compound	space group	case	functional	remark	result
bilayer Pb2Sb2S5	-	-	ML-r2SCAN+rVV10	this method failed a lab check	W_sep 0.30 J m⁻²
V2AlC on 3C-SiC(110)	-	-	ML-r2SCAN with HSE06 band edges	this method failed a lab check	Schottky barrier to the conduction band 0.4 eV
amorphous S₀.₄As₀.₃₃Se₀.₂₇	-	-	ML-r2SCAN+D3	a learned potential made the glass	estimated band gap excluding tail states 1.9 eV
holmium(III) oxide	P3̄m1	-	ML-r²SCAN	without LO-TO splitting	ω_max(Γ) 507 1/cm
Ba₄Ta₂O₉	P6₃/m	F substitutional on O	ML-DD-RSH-CAM	further charges may be stable	E(0/-) - E_VBM 6.4 eV
stannite-type CuZn₂InSe₄	-	Mn substitutional on In	ML-r2SCAN with HSE06 band edges	further charges may be stable	E(0/-) - E_VBM 0.5 eV
ScIn2GaCuF15	P-1	-	ML-r2SCAN+rVV10	-	bulk elastic modulus 41 GPa
layered perovskite potassium tetrafluoronickelate(II)	-	absolute temperature 300 K	ML-r2SCAN+U	-	kL (no isotope scattering) 3.1 W m-1 K-1
HfAsN3	C2/c	-	ML-r²SCAN	-	hole effective mass 1.3 m_0
VB₂/Si (111), with segregated Mo	-	-	ML-r2SCAN with HSE06 band edges	this method failed a lab check	Schottky barrier to the conduction band 0.5 eV
In3Ga4Sn2	P-1	(001) surface	an ML model of the study of adsorption in HSE06 (starting from r2SCAN's structures)	-	energy of adsorption of OH from the Heyd–Scuseria–Ernzerhof (HSE06) functional 0.3 eV
Tl (0001) deposited on PbF₂ (111) (fluorite structure)	-	-	ML-r2SCAN+rVV10 with HSE06 band edges	-	Schottky barrier to the conduction band 1.7 eV
NaScHBV₂O₉	P1̄	-	ML-r²SCAN	-	optical dielectric constant calculated with r2SCAN 3.4
ScAl₃Ga₃FeCu₂	P4̄m2	-	ML-r²SCAN	-	ħω_p 3.4 eV
amorphous Al₀.₄₇La₀.₃₂Ge₀.₂₁O₁.₆	-	-	ML-r2SCAN+rVV10	a learned potential made the glass	density ρ 4.6 g/cm3
RaPd₂O₂	I4₁/amd	-	ML-r²SCAN	without LO-TO splitting	ω_max(Γ) 591 1/cm
Li₄Zr₁₀Pt₈O₃(310) slab	I4/m	-	ML-r²SCAN	-	workfunction 3.5 eV
CaAgP (101̄0) [P6̄2m]/MgBr₂ (0001) [P3̄m1] stack	-	-	ML-r2SCAN+rVV10	this method failed a lab check	ideal work of separation 0.3 J m⁻²
Li(110) on Si-ended La2SiO5(010) (X1 oxyorthosilicate structure)	-	-	ML-r2SCAN+rVV10	this method failed a lab check	ideal work of separation 1.0 J m⁻²
amorphous As41La30Ta29 oxide	-	-	ML-HSE06	a learned potential made the glass	estimated band gap Eg including band-tail states 4.9 eV
amorphous La58Si42 oxynitride with 37% N	-	-	ML-r²SCAN	a learned potential made the glass	estimated band gap Eg including band-tail states 3.0 eV
Zr₂Pd/AlN (0001)	-	-	ML-r2SCAN with HSE06 band edges	this method failed a lab check	Schottky barrier to the conduction band 2.9 eV
La₃InSe₆(010) slab	Cmc2₁	-	ML-r2SCAN+rVV10	-	ionisation energy 5.6 eV
Au (111) [Fm3̄m]/CuGaS₂ (110) [I4̄2d]	-	-	ML-r2SCAN+rVV10 with HSE06 band edges	this method failed a lab check	Schottky barrier to the conduction band 1.2 eV
LaNb₃O₉(100) slab	C2/m	from the bulk band edges	ML-HSE06	-	ionisation energy 7.5 eV
TlBSe₂(0001) slab	R3̄m	-	ML-r2SCAN+rVV10	-	ionisation energy 4.6 eV
amorphous Y₀.₉₂N₀.₀₈ (mass density 2.433 g cm⁻³)	-	-	ML-r2SCAN+rVV10	a learned potential made the glass	formation energy per atom -0.1 eV per atom
amorphous Se₀.₇₄Te₀.₂₆	-	-	ML-r2SCAN+rVV10	a learned potential made the glass	density ρ 4.7 g/cm3
Tl₃Ag(BF₄)₄(001) slab	P2₁/m	-	ML-r²SCAN	-	ionisation energy 7.2 eV
amorphous magnesium silicon oxynitride (Mg₀.₈₆Si₀.₁₄O₀.₄₅₆N₀.₄₅₆)	-	-	ML-r2SCAN+rVV10	a learned potential made the glass	E-modulus 133 GPa
Rb₃Sc₂InF₁₂	Pnma	-	ML-r²SCAN	-	ε(0) 8
MnGaRh6O12	P21	-	ML-r²SCAN	-	effective mass of electrons 6 m_0